Output of a DFT surrogate for real and hypothetical materials:

With ML-r2SCAN meta-GGA, we obtain for monoclinic Ca₆IrAu₂ (space group P2₁/c) a reflectance (dip in reflectance) of 45.6 %. Calculations on cubic AcLaZnSi₂ (space group Im3̄m) with ML-r2SCAN meta-GGA yield an interband ε2 (1.25 eV) of 21.4. Calculations on cubic Zr₃Al₃Ni₈Rh₁₆ (space group P4̄3m) with ML-r2SCAN meta-GGA yield an elastic constant (C44) of 125.9 GPa. Calculations on triclinic HfZr₃V₂Zn₂Re₂Si₂ (space group P1) with ML-r2SCAN meta-GGA yield an interband ε2 (0.5 eV) of 52. Calculations on rhombohedral Hf₃Zr₃Cd₂N₂ (space group R3m) with ML-r2SCAN meta-GGA yield an interband ε2 (0.75 eV) of 38.9. Calculations on triclinic C₄₉H₂₆ (space group P1) with ML-r2SCAN meta-GGA yield a vibrational free energy (298 K) of 191 meV/atom. Calculations on orthorhombic Sr₃Pt₂Sb₃ (space group Cmcm) with ML-r²SCAN+rVV10 yield an absorption of a small sphere in water (700 to 1350 nm) of 6.44 μm²/μm³. With ML-r2SCAN meta-GGA, we obtain for triclinic SrZrSn₆Te₆S₅ (space group P1̄) a cohesive energy of 3.61 eV/atom.